Formula  Symmetry  Method  Imaginary dielectric function ε_2 (interband only) at 5 eV
Ag2ZrIn  Fm-3m  ML-r²SCAN  10.0
SrCaZnGe3 (strontium calcium zinc germanide)  Fmmm  ML-r²SCAN  7.14
Sr2MgCu3Bi4 intermetallic  P-4m2  ML-r2SCAN+rVV10  6.99
Ca3Pd4 intermetallic  Cmcm  ML-r²SCAN  4.86